Properties predicted by machine learning for known or invented materials (not calculations):

ML-r²SCAN run on Cs₃Ta₂PO₉ (space group Pc) finished: energy of formation = -2.72 eV/atom
ML-r²SCAN run on Hf₂ZrZn₆O₁₂ (hafnium zirconium zinc oxide) (space group P1) finished: energy of formation = -2.49 eV/atom